Predictions of a model fitted to DFT for real and hypothetical materials.

We ran ML-r2SCAN+U on K2Cu2SO (space group C2) and found that its CBM effective mass is 0.58 m_e.
When Cd2Ag2XeF14 (space group C222) is calculated with ML-r2SCAN+rVV10, the CBM effective mass is 10.6 m_e.
We ran ML-r2SCAN+rVV10 on C13H13ClMnN2O2 (space group P-1) and found that its CBM effective mass is 7.2 m_e.
When the strontium lead sulfide Sr5PbS6 (space group P21/c) is calculated with ML-r2SCAN+rVV10, the CBM effective mass is 0.51 m_e.
When Ca2SrAl2O6 (space group I4/mmm) is calculated with ML-DFT-r2SCAN, the CBM effective mass is 0.63 m_e.
When Ba3NaFeBN4 (space group P-1) is calculated with ML-DFT-r2SCAN, the CBM effective mass is 1.29 m_e.
We ran ML-r2SCAN+U on MgNiP2O7 (space group C2) and found that its CBM effective mass is 18.7 m_e.
When K4Ge2OCl10 (space group I4/mmm) is calculated with ML-r2SCAN+rVV10, the CBM effective mass is 0.63 m_e.
We ran ML-DFT-r2SCAN on BeSiSb2 (space group I-42d) and found that its CBM effective mass is 0.33 m_e.
We ran ML-DFT-r2SCAN on albite (NaAlSi3O8) and found that its CBM effective mass is 0.50 m_e.
We ran ML-DFT-r2SCAN on the sodium lead bismuth fluoride NaPbBiF8 (space group I-4) and found that its CBM effective mass is 1.71 m_e.
We ran ML-DFT-r2SCAN on KBa2TcO6 (space group R3m) and found that its CBM effective mass is 2.46 m_e.
We ran ML-r2SCAN+U on the indium molybdenum oxide InMoO4 (space group C2/c) and found that its CBM effective mass is 2.40 m_e.
When Ti6Mn2NiRu2O20 (space group P-1) is calculated with ML-r2SCAN+U, the CBM effective mass is 5.5 m_e.
We ran ML-r2SCAN+U on CrFeO4 (space group C2/m) and found that its CBM effective mass is 4.7 m_e.
When ZnCN2 (space group I-42d) is calculated with ML-HSE06 with spin-orbit coupling where it matters, over all directions, the CBM effective mass is 0.69 m_e.
We ran ML-r2SCAN+rVV10 on Sb2B4O8(C2O4) (space group P-1) and found that its CBM effective mass is 4.6 m_e.
We ran ML-DFT-r2SCAN on the indium hafnium nitride InHf3N5 (space group P21/m) and found that its CBM effective mass is 0.71 m_e.
When Mg5Sn2P4Se6 (space group Cmc21) is calculated with ML-DFT-r2SCAN, the CBM effective mass is 0.46 m_e.
When KRb4LaIn6I14 (space group C2) is calculated with ML-r2SCAN+rVV10, the CBM effective mass is 3.2 m_e.
We ran ML-r2SCAN+U on AlGeV2O6 (space group R3) and found that its CBM effective mass is 7.2 m_e.
When Rb3Na3La4Pu2O12 (space group P-1) is calculated with ML-r2SCAN+rVV10, the CBM effective mass is 5.7 m_e.
When B15H13Cl4N3Hg (space group Imm2) is calculated with ML-r2SCAN+rVV10, the CBM effective mass is 2.01 m_e.
When K2Ba3As4O15 (space group Imm2) is calculated with ML-DFT-r2SCAN, the CBM effective mass is 0.69 m_e.